hexagonal GeIrAs₂ (space group P6₃/mmc, hexagonal), neutral vacant Ge site, Ge-rich by ML-r²SCAN+rVV10 => change of net moment 0.0 μB
hexagonal Mg₃IrIn₃Si₂ (space group P6̄2m, hexagonal) by ML-DFT-r2SCAN => resistivity times mean free path along worst axis 19 ×10⁻¹⁶ Ω m²
tetragonal MgIn₁₉ (space group P4/mmm, tetragonal) by ML-DFT-r2SCAN => density 7.1 g/cm³
hexagonal ThNiGe (space group P6₃/mmc, hexagonal) by ML-DFT-r2SCAN => magnetisation 0.03 T
Ba2LaPaAs4 (space group P21/m) by ML-r²SCAN+rVV10 => electron mass (along c) 0.4 m_e
hexagonal LaNiPt (space group P6̄m2, hexagonal) by ML-DFT-r2SCAN => hydrostatic bulk modulus 106 GPa
monoclinic GaAl₃O₆ (space group Pc, monoclinic), As at an interstitial site by ML-r²SCAN, against HSE06's band edges => defect's deepest level, from the nearer band edge 2.7 eV
triclinic CsSbSe₂ (space group P1̄, triclinic) by ML-r²SCAN+rVV10 => vibrational free energy (200 K) -27 meV/atom